Values estimated by a neural network for materials that may not exist (not calculations).

Na3TiCu12Bi2As9O41 in C2/c, #15 by ML-r2SCAN+U => Curie Weiss temperature -36 K
Rb3Cr2Cl9 in P6_3/mmc, #194 by ML-r2SCAN+U+rVV10 => Curie Weiss temperature -20 K